Learned estimates of DFT results for materials that may not exist

ML-r²SCAN gives tetragonal Sn$_3$Ti$_4$CaO$_{12}$ (P4mm, no. 99) a hole mass of 0.9 mₑ.

ML-r2SCAN+U gives Cu3ZnV4O14 (P1) a hole mass of 10 mₑ.

ML-r²SCAN gives orthorhombic VAlMgO$_4$ (Cmcm, no. 63) a hole mass of 6 mₑ.

ML-r²SCAN predicts that Sr2LaTaO6 (C2/m) has a hole mass of 3 mₑ.

ML-r2SCAN+U+rVV10 gives triclinic C$_8$H$_{16}$CoO$_{12}$ (P$\bar{1}$, no. 2) a hole mass of 12 mₑ.

ML-r2SCAN+rVV10 gives trigonal TiNa$_2$Cs$_3$Br$_9$ (P$\bar{3}$m1, no. 164) a hole mass of 1.9 mₑ.

ML-r²SCAN predicts that rhombohedral NiCaBa$_3$O$_6$ (R$\bar{3}$, no. 148) has a hole mass of 3 mₑ.

ML-r²SCAN predicts that orthorhombic OsAgLi$_2$F$_8$ (Cmmm, no. 65) has a hole mass of 2.9 mₑ.

ML-r²SCAN predicts that trigonal PrCeF$_6$ (P321, no. 150) has a hole mass of 48 mₑ.

ML-r2SCAN+rVV10 predicts that monoclinic C$_5$H$_9$Br$_4$GaN$_2$ (P2$_1$, no. 4) has a hole mass of 7 mₑ.

ML-r²SCAN gives Mn3Ge2O10 (Cm) a hole mass of 6 mₑ.

ML-r2SCAN+rVV10 gives (SF3)(BF4) (I222) a hole mass of 17 mₑ.

ML-r²SCAN gives triclinic Bi$_2$Tl$_2$MgSrS$_4$O$_{12}$ (P1, no. 1) a hole mass of 2.5 mₑ.

ML-r2SCAN+U+rVV10 gives hexagonal ZnH$_4$VI$_3$ (P6$_3$, no. 173) a hole mass of 2.5 mₑ.

ML-r2SCAN+rVV10 predicts that K₂RbNa₂TlAs₂ (P1, #1) has a hole mass of 2.2 mₑ.

ML-r2SCAN+rVV10 gives triclinic H$_{11}$C$_{12}$N$_3$O$_7$ (P$\bar{1}$, no. 2) a hole mass of 10 mₑ.

ML-r²SCAN gives rhombohedral ZrSc$_3$Li$_3$Se$_8$ (R$\bar{3}$m, no. 166) a hole mass of 0.6 mₑ.

ML-r²SCAN gives orthorhombic GaMgCsF$_6$ (Imma, no. 74) a hole mass of 9 mₑ.

ML-r2SCAN+U gives rhombohedral Ga$_3$CoO$_6$ (R3, no. 146) a hole mass of 4 mₑ.

ML-r2SCAN+rVV10 gives tetragonal SnRb$_2$BrCl$_3$ (I4mm, no. 107) a hole mass of 0.21 mₑ.

ML-r2SCAN+rVV10 gives SrSbS2F (P-1) a hole mass of 2.0 mₑ.

ML-r2SCAN+U predicts that monoclinic V$_5$YSi$_3$O$_{15}$ (P2$_1$/m, no. 11) has a hole mass of 15 mₑ.

ML-r2SCAN+rVV10 gives triclinic Ag$_2$GaAlBe$_2$Te$_6$ (P$\bar{1}$, no. 2) a hole mass of 0.6 mₑ.

ML-HSE06 with spin-orbit coupling where it matters, averaged at 300 K, over all directions predicts that tetragonal Hg$_4$MgS$_5$ (I$\bar{4}$m2, no. 119) has an avg. m$_h$* at the HSE06 level of 0.9 mₑ.

ML-r²SCAN gives tetragonal Cs$_4$P$_6$RuO$_{20}$ (I$\bar{4}$, no. 82) a hole mass of 26 mₑ.

ML-r2SCAN+rVV10 gives monoclinic Li$_{20}$H$_{16}$N$_2$O$_8$ (P2$_1$/c, no. 14) a hole mass of 10 mₑ.

ML-r2SCAN+rVV10 gives triclinic ZnGe$_2$Te$_3$S (P$\bar{1}$, no. 2) a hole mass of 0.6 mₑ.

ML-r2SCAN+rVV10 predicts that orthorhombic PtK$_2$Br$_2$F$_4$ (Fmmm, no. 69) has a hole mass of 2.3 mₑ.

ML-r2SCAN+rVV10, averaged at 300 K predicts that InSc3(BO3)4 (C2/c) has an average effective mass of holes of 4 mₑ.

ML-r²SCAN predicts that Li7CeO6 (R3) has a hole mass of 8 mₑ.

ML-r2SCAN+rVV10 predicts that triclinic TaPr$_3$O$_4$Br$_6$ (P$\bar{1}$, no. 2) has a hole mass of 2.4 mₑ.

ML-HSE06 with spin-orbit coupling where it matters, averaged at 300 K, over all directions predicts that SrAl2As2 (P63/mmc) has an avg. m$_h$* at the HSE06 level of 0.19 mₑ.